Compound, Space group, System, Method, Remark, Result
La4O7, Cmcm, -, ML-r2SCANh, -, predicted band gap Eg 3.94 eV
a-Al₀.₄₃Li₀.₂₈B₀.₂₃Si₀.₀₆O₁.₂₅, -, -, ML-r2SCAN meta-GGA, a learned potential made the glass, static relative permittivity 6.64
TaTe₄Cl (2L), -, -, ML-r2SCAN+rVV10, this method failed a lab check, interlayer separation energy 0.308 J m⁻²
rhombohedral Mg₄TeSe₃, "R3m, No. 160", -, ML-r2SCAN meta-GGA, -, shear elastic modulus 16.9 GPa
hexagonal ScCo₆As₄, "P-6m2, No. 187", "neutral missing Sc atom (V_Sc), Sc-rich", ML-r2SCAN+rVV10, -, energy of formation 2.92 eV
Al2Cu2O5, Pbam, "(100) surface, from the bulk band edges", ML-r2SCAN meta-GGA, -, ionization potential 5.73 eV
monoclinic Cs₂Np₂O₇(10-1) slab, "C2/m, No. 12", from the bulk band edges, ML-HSE06 hybrid DFT, -, ionization potential 5.46 eV
trigonal GaGeCN, "P3m1, No. 156", temperature: 300, ML-r2SCAN meta-GGA, -, "Tr(κL)/3 of the isotopically pure material at room temperature (BTE, r2SCAN functional) 225 W/(m K)"
NbCuNi14, P4/mmm, -, ML-r2SCAN meta-GGA, -, ωp 3.22 eV
orthorhombic Al₂Se₃ (dialuminum triselenide), "Pnma, No. 62", "Al antisite on the Se site (Al_Se), in the growth that favours it most", ML-r2SCAN+rVV10 with HSE06 band edges, further charges may be stable, formation energy with the Fermi level at midgap 2.81 eV
tetragonal Pd₇InAs₂Te₂, "I4/mmm, No. 139", -, ML-r2SCAN meta-GGA, -, incompressibility 99 GPa
YAuO2, R-3m, "neutral Y vacancy, Y-rich", ML-r2SCAN meta-GGA, -, energy of formation 12.35 eV
tetragonal LaOF(001)/cation-ordered rock-salt Li₃NbO₄(100), -, -, ML-r2SCAN+rVV10, this method failed a lab check, work of interfacial separation 1.00 J m⁻²
orthorhombic BaLuCo₄O₇(110) slab, "Pna2₁, No. 33", -, ML-r2SCAN meta-GGA, -, O adsorption energy (r2SCAN) 1.15 eV
monoclinic La₂NiRhO₆, "P2₁/c, No. 14", -, ML-r2SCAN meta-GGA, -, "Tr(κL)/3 of the isotopically pure material at room temperature (BTE, r2SCAN functional) 4.4 W/(m K)"
monoclinic C₅H₈AgBrSb₂, "C2/m, No. 12", -, ML-r2SCAN+rVV10, -, hole effective mass 1.52 m_0
Sr6La4DyRhO15, R3, -, ML-HSE06 hybrid DFT, -, electronic part of the relative permittivity (εel) 3.81
tetragonal LiAg₄Se₂ClF₁₆, "I-4, No. 82", -, ML-r2SCAN meta-GGA, -, shear elastic modulus 6.4 GPa
Mn, P63/mmc, dilute Al solute, ML-r2SCAN meta-GGA, -, solution energy E_sol (elemental solute reference) -0.70 eV
orthorhombic Sc₃RhGa₅, "Amm2, No. 38", -, ML-r2SCAN meta-GGA, -, heat of formation -0.77 eV/atom
cubic CaO(100)/tetragonal TeO₂(100), -, -, ML-r2SCAN+rVV10, this method failed a lab check, work of interfacial separation 0.74 J m⁻²
monoclinic Li₃V₃Sn₂P₆S₂₄, "P2/c, No. 13", -, ML-r2SCAN+rVV10, without LO-TO splitting, ω_max(Γ) 635 1/cm
monoclinic LaZn₂In₂, "P2₁/m, No. 11", -, ML-r2SCAN meta-GGA, -, heat of formation -0.47 eV/atom
FeGe/ZnSe(001), -, -, ML-r2SCAN meta-GGA, -, areal energy density of the interface 1.55 J m⁻²